Surrogate-model predictions for possibly hypothetical materials (not simulated directly)

Crystal, Space group, Theory, Debye temperature [K]
CaZr2Ir2, I4/mmm, ML-r2SCAN, 228
SrPdNi4Ge2, P-6m2, ML-r2SCAN, 314
NiPt(CO)6, Fm-3m, ML-r2SCAN, 285
AsPH40C8S8F2, Pc, ML-r²SCAN+rVV10, 298
LiCuNbSe3, P21/m, ML-r2SCAN, 260
Mg3RuZn2, Immm, ML-r2SCAN, 368
Ni2ScRh6As6, I4/mmm, ML-r2SCAN, 322
GdF3, P-3c1, ML-r2SCAN, 388
Ti8TeRhSe6, P63/mcm, ML-r2SCAN, 379
RhNi2Pt, P63/mmc, ML-r2SCAN, 377
LaFe2O5, Pbam, ML-r²SCAN+U, 497
PtGe, Pmn21, ML-r2SCAN, 273
Sn3Sb4, C2/m, ML-r²SCAN+rVV10, 212
Ge28H18Eu2N4O16S2, P-1, ML-r²SCAN+rVV10, 244
Ag2CuSnSe4, I-42m, ML-r²SCAN+rVV10, 168
Ho3Ni2Sb4, C2/m, ML-r2SCAN, 236
Mn2GaBiTe6, R-3, ML-r2SCAN, 149
FeIrRuO6, P42nm, ML-r²SCAN+U, 545
Cu6BiAs2Se3, C2/m, ML-r²SCAN+rVV10, 219
Ca2MgCu3Sb4, P-4m2, ML-r2SCAN, 242
LaCaCuGeSi2, Fmmm, ML-r2SCAN, 407
ScRh2In, Fm-3m, ML-r2SCAN, 384
ordered Ca0.5Ba2.5Ir2, P4/mmm, ML-r2SCAN, 142
La2Br5, P21/m, ML-r²SCAN+rVV10, 181
MgNi2Ga3, P3m1, ML-r2SCAN, 364
Pt8Cr, I4/mmm, ML-r2SCAN, 266
Ba4MgAg3, Pmm2, ML-r2SCAN, 127
TiAlCrCoB2Mo, P1, ML-r2SCAN, 724
Zn4NF5, C2/m, ML-r2SCAN, 329
Ho6ZnFe, P4/mmm, ML-r2SCAN, 191
LiDySe2, P21/c, ML-r2SCAN, 251
Ca3MgAl8, R3m, ML-r2SCAN, 475